At the ML-r2SCAN level, γ-magnesium orthogermanate shows a r2SCAN electronic dielectric constant of 3.21.
According to ML-HSE06, Ga4Ge4Se3S2 (space group #164) has an optical dielectric constant of 8.2.
At the ML-r2SCAN level, H16C12BrN6ClO4 (space group P222) shows an optical dielectric constant of 2.76.
At the ML-r2SCAN level, Dy2PuGePdO9 (space group #8) shows a r2SCAN electronic dielectric constant of 6.07.
At the ML-r2SCAN level, K2Y7Cu5Te5Se9 (space group #12) shows an optical dielectric constant of 7.70.
According to ML-r²SCAN and r²SCAN+rVV10, Sr4WN4Cl2 (space group P21/m) has an optical dielectric constant of 3.92.
According to ML-HSE06, CaB4O8 (space group #12) has an optical dielectric constant of 2.78.
At the ML-HSE06 level, NaEuPS4 (space group #11) shows an optical dielectric constant of 4.23.
At the ML-HSE06 level, TlPuO4 (space group P2/c) shows an optical dielectric constant of 5.33.
According to ML-r²SCANh, Rb6Ge10O23 (space group #38) has an optical dielectric constant of 2.64.
According to ML-r²SCAN and HSE06, yavapaiite-type BaTi(PO4)2 has an optical dielectric constant of 3.09.
According to ML-r2SCAN, BeSe (space group Fm-3m) has a r2SCAN electronic dielectric constant of 8.4.
At the ML-r2SCAN level, Li2SnTeO6 (space group #34) shows a r2SCAN electronic dielectric constant of 3.50.
According to ML-HSE06, on the structure from r²SCAN, Y3ScO6 (space group #148) has an optical dielectric constant ε∞ calculated with HSE06 of 3.60.
At the ML-r2SCAN level, La2ScVPbS7 (space group P-1) shows a r2SCAN electronic dielectric constant of 8.5.
At the ML-HSE06, on the structure from r²SCAN+U level, praseodymium oxysulfide (Pr2O2S) (space group #139) shows an optical dielectric constant of 4.87.